an ML model of a dielectric-dependent hybrid + SOC predicts that AgNbO3/PbHf0.75Ti0.25O3 on PbTiO3(001) (remark: this method failed a lab check) has a hole barrier from the first layer into the second of -0.13 eV.

an ML model of a dielectric-dependent hybrid + SOC gives the β-(In0.125Ga0.875)2O3/β-Al1.25In0.25Ga0.5O3 heterojunction on a (010) β-Al1.25Ga0.75O3 substrate (remark: this method failed a lab check) a hole barrier from the first layer into the second of 0.15 eV.

an ML model of a dielectric-dependent hybrid + SOC gives the silver niobate/Ba0.5Pb0.5ZrO3 heterojunction on a (001) PbSnO3 substrate (remark: this method failed a lab check) a hole barrier from the first layer into the second of 0.18 eV.

an ML model of a dielectric-dependent hybrid + SOC predicts that the β-AlIn0.25Ga0.75O3/β-Al0.5In0.25Ga1.25O3 heterojunction on a (−201) β-Al1.5Ga0.5O3 substrate (remark: this method failed a lab check) has a hole barrier from the first layer into the second of -0.21 eV.

an ML model of a dielectric-dependent hybrid + SOC gives the lanthanum scandate/lanthanum yttrium oxide heterojunction on a (001) BaSnO3 substrate (remark: this method failed a lab check) a hole barrier from the first layer into the second of 0.09 eV.

an ML model of a dielectric-dependent hybrid + SOC predicts that β-Al0.75In0.5Ga0.75O3/β-Al1.5In0.5O3 on β-Al1.25Ga0.75O3(001) (remark: this method failed a lab check) has a hole barrier from the first layer into the second of 0.37 eV.

an ML model of a dielectric-dependent hybrid + SOC gives BiIn0.75Lu0.25O3/Ca0.5Pb0.5SnO3 on KTaO3(001) (remark: this method failed a lab check) a hole barrier from the first layer into the second of 0.26 eV.

an ML model of a dielectric-dependent hybrid + SOC predicts that the potassium tantalate/strontium zirconate heterojunction on a (001) GdScO3 substrate (remark: this method failed a lab check) has a hole barrier from the first layer into the second of 0.24 eV.

an ML model of a dielectric-dependent hybrid + SOC predicts that the yttrium scandate/Ba0.5Pb0.5SnO3 heterojunction on a (001) Sr0.5Pb0.5TiO3 substrate (remark: this method failed a lab check) has a hole barrier from the first layer into the second of -0.05 eV.

an ML model of a dielectric-dependent hybrid + SOC gives the CaSn0.5Ge0.5O3/Sr0.5Pb0.5TiO3 heterojunction on a (001) KTa0.5Sb0.5O3 substrate (remark: this method failed a lab check) a hole barrier from the first layer into the second of -1.60 eV.

an ML model of a dielectric-dependent hybrid + SOC predicts that the lead metastannate/Ba0.5Pb0.5SnO3 heterojunction on a (001) SrZr0.75Sn0.25O3 substrate (remark: this method failed a lab check) has a hole barrier from the first layer into the second of 0.52 eV.

an ML model of a dielectric-dependent hybrid + SOC predicts that the lead zirconate/lanthanum scandate heterojunction on a (001) LaInO3 substrate (remark: this method failed a lab check) has a hole barrier from the first layer into the second of 0.78 eV.

an ML model of a dielectric-dependent hybrid + SOC predicts that the potassium tantalate/PbHf0.5Sn0.5O3 heterojunction on a (001) SrTiO3 substrate (remark: this method failed a lab check) has a hole barrier from the first layer into the second of -0.93 eV.

an ML model of a dielectric-dependent hybrid + SOC gives the KTa0.5Nb0.5O3/barium titanate heterojunction on a (001) K0.5Ag0.5TaO3 substrate (remark: this method failed a lab check) a hole barrier from the first layer into the second of -0.31 eV.

an ML model of a dielectric-dependent hybrid + SOC predicts that the sodium antimonate/lanthanum scandate heterojunction on a (001) PrScO3 substrate (remark: this method failed a lab check) has a hole barrier from the first layer into the second of -0.52 eV.

an ML model of a dielectric-dependent hybrid + SOC predicts that the lanthanum gallate/KTa0.5Nb0.5O3 heterojunction on a (001) Sr0.5Pb0.5HfO3 substrate (remark: this method failed a lab check) has a hole barrier from the first layer into the second of -0.15 eV.

an ML model of a dielectric-dependent hybrid + SOC predicts that the Y0.5Bi0.5Sc0.5In0.5O3/LaAl0.5Y0.5O3 heterojunction on a (001) SrTiO3 substrate (remark: this method failed a lab check) has a hole barrier from the first layer into the second of 1.07 eV.

an ML model of a dielectric-dependent hybrid + SOC predicts that β-AlGaO3/β-Al1.5Ga0.5O3 on β-Al0.25Ga1.75O3(001) (remark: this method failed a lab check) has a hole barrier from the first layer into the second of 0.17 eV.

an ML model of a dielectric-dependent hybrid + SOC predicts that the Ba0.5Sr0.5TiO3/LaGa0.5Sc0.5O3 heterojunction on a (001) K0.5Na0.5TaO3 substrate (remark: this method failed a lab check) has a hole barrier from the first layer into the second of 0.32 eV.

an ML model of a dielectric-dependent hybrid + SOC predicts that CaZrO3/SrHf0.25Ti0.75O3 on KNbO3(001) (remark: this method failed a lab check) has a hole barrier from the first layer into the second of -0.54 eV.

an ML model of a dielectric-dependent hybrid + SOC gives PbSnO3/BiScO3 on PbSnO3(001) (remark: this method failed a lab check) a hole barrier from the first layer into the second of -0.10 eV.

an ML model of a dielectric-dependent hybrid + SOC predicts that the lanthanum lutetium oxide/potassium niobate heterojunction on a (001) Sr0.5Pb0.5Hf0.75Ti0.25O3 substrate (remark: this method failed a lab check) has a hole barrier from the first layer into the second of 0.18 eV.

an ML model of a dielectric-dependent hybrid + SOC predicts that the yttrium indium oxide/lanthanum scandate heterojunction on a (001) BiScO3 substrate (remark: this method failed a lab check) has a hole barrier from the first layer into the second of 0.19 eV.

an ML model of a dielectric-dependent hybrid + SOC gives the LaGa0.25Sc0.75O3/potassium niobate heterojunction on a (001) Sr0.5Ca0.5HfO3 substrate (remark: this method failed a lab check) a hole barrier from the first layer into the second of -0.23 eV.

an ML model of a dielectric-dependent hybrid + SOC predicts that β-Al0.5In0.25Ga1.25O3/β-Al1.25Ga0.75O3 on β-AlGaO3(010) (remark: this method failed a lab check) has a hole barrier from the first layer into the second of 0.23 eV.

an ML model of a dielectric-dependent hybrid + SOC gives the lanthanum scandate/potassium tantalate heterojunction on a (001) PbTiO3 substrate (remark: this method failed a lab check) a hole barrier from the first layer into the second of 0.22 eV.

an ML model of a dielectric-dependent hybrid + SOC predicts that the β-Al1.25In0.25Ga0.5O3/β-(Al0.75Ga0.25)2O3 heterojunction on a (001) β-Ga2O3 substrate (remark: this method failed a lab check) has a hole barrier from the first layer into the second of 0.07 eV.

an ML model of a dielectric-dependent hybrid + SOC gives the β-AlIn0.25Ga0.75O3/β-AlIn0.5Ga0.5O3 heterojunction on a (001) β-Ga2O3 substrate (remark: this method failed a lab check) a hole barrier from the first layer into the second of -0.19 eV.

an ML model of a dielectric-dependent hybrid + SOC gives the lead hafnate/Ba0.5Sr0.5TiO3 heterojunction on a (001) PbZr0.25Ti0.75O3 substrate (remark: this method failed a lab check) a hole barrier from the first layer into the second of 0.54 eV.

an ML model of a dielectric-dependent hybrid + SOC predicts that LaSc0.75Lu0.25O3/Ba0.5Pb0.5HfO3 on K0.5Na0.5TaO3(001) (remark: this method failed a lab check) has a hole barrier from the first layer into the second of -0.14 eV.

an ML model of a dielectric-dependent hybrid + SOC predicts that the SrZr0.5Sn0.5O3/Ca0.5Pb0.5SnO3 heterojunction on a (001) LSAT substrate (remark: this method failed a lab check) has a hole barrier from the first layer into the second of -1.46 eV.

an ML model of a dielectric-dependent hybrid + SOC predicts that the lead hafnate/lead titanate heterojunction on a (001) LSAT substrate (remark: this method failed a lab check) has a hole barrier from the first layer into the second of -0.22 eV.